Machine-learning estimates, not calculations

[ML-r2SCAN+rVV10] Ru2Si(100) (Pnma) deposited on CuAl2(110) (I4/mcm): work of separation = 4.9 J m⁻²
[ML-r2SCAN+rVV10] Ag2F(10-10) (P-3m1) deposited on TiN(100) (Fm-3m): work of separation = 2 J m⁻²
[ML-r2SCAN+rVV10] BaMoO3(110) (Pm-3m) deposited on RbLuS2(0001) (R-3m) (remark: this method failed a lab check: work of separation): work of separation = 0.3 J m⁻²
[ML-r2SCAN+rVV10] Bi2TeO6(010) (Cmce) deposited on NaErS2(10-14) (R-3m): work of separation = 1.2 J m⁻²
[ML-r2SCAN+rVV10] NiAl(111) (Pm-3m) deposited on SrMg2Sb2(0001) (P-3m1) (remark: this method failed a lab check: work of separation): work of separation = 2 J m⁻²
[ML-r2SCAN+rVV10] SrAg5(11-21) (P6/mmm) deposited on TiS3(10-1) (P21/m) (remark: this method failed a lab check: work of separation): work of separation = 1.1 J m⁻²
[ML-r2SCAN+rVV10] CuGaS2(101) (I-42d) deposited on CaSnO3(010) (Pnma): work of separation = 0.8 J m⁻²
[ML-r2SCAN+rVV10] Ti3InN(111) (Pm-3m) deposited on CaI2(0001) (P-3m1) (remark: this method failed a lab check: work of separation): work of separation = 0.3 J m⁻²
[ML-r2SCAN+rVV10] Cmcm ZrSi2(021) on I4/mcm W2B(101): work of separation = 4 J m⁻²
[ML-r2SCAN+rVV10] P63/mmc Ru(0001) on R-3m NaN3(01-12) (remark: this method failed a lab check: work of separation): work of separation = 0.7 J m⁻²
[ML-r2SCAN+rVV10] Ti3SiC2(0001) (P63/mmc) deposited on ScGe(001) (Cmcm): work of separation = 3.1 J m⁻²
[ML-r2SCAN+rVV10] CaF2(110)–Ti(0001) interface (remark: this method failed a lab check: a work of adhesion's change between two substrates): work of separation = 1 J m⁻²
[ML-r2SCAN+rVV10] TiSi(001)–Pt3Sn(111) interface (remark: this method has passed no lab check, and failed one on pairs that react): work of separation = 3.5 J m⁻²
[ML-r2SCAN+rVV10] Pd3Sn(100) (Pm-3m) deposited on Sr3V2O8(01-12) (R-3m) (remark: this method failed a lab check: work of separation): work of separation = 0.9 J m⁻²
[ML-r2SCAN+rVV10] PaN(100) (Fm-3m) deposited on SnF3(110) (Fm-3m) (remark: this method failed a lab check: work of separation): work of separation = 2.6 J m⁻²
[ML-r2SCAN+rVV10] MgTa2O6(101) (P42/mnm) deposited on TiO2(110) (P42/mnm): work of separation = 0.4 J m⁻²
[ML-r2SCAN+rVV10] WB(001) (I41/amd) deposited on CsPbCl3(110) (Pm-3m) (remark: this method failed a lab check: work of separation): work of separation = 0.7 J m⁻²
[ML-r2SCAN+rVV10] V(100) (Im-3m) deposited on Mo3Si(100) (Pm-3n): work of separation = 5.2 J m⁻²
[ML-r2SCAN+rVV10] Mg(10-10) (P63/mmc) deposited on TiSi2(001) (Fddd): work of separation = 1.7 J m⁻²
[ML-r2SCAN+rVV10] HfB12(111) (Fm-3m) deposited on Cu3Au(111) (Pm-3m): work of separation = 3.8 J m⁻²
[ML-r2SCAN+rVV10] Ca3GeO(121) (Imma) deposited on Cu2SnS3(010) (Cc): work of separation = 1.7 J m⁻²
[ML-r2SCAN+rVV10] SrHBr(001) (P4/nmm) deposited on As2Se3(010) (P21/c): work of separation = 0.3 J m⁻²
[ML-r2SCAN+rVV10] BaGeF6(11-20) (R-3m) deposited on CaBr2(100) (Pnnm): work of separation = 0.4 J m⁻²
[ML-r2SCAN+rVV10] TiGa3(112) (I4/mmm) deposited on Cr2O3(01-12) (R-3c) (remark: this method failed a lab check: work of separation): work of separation = 2.1 J m⁻²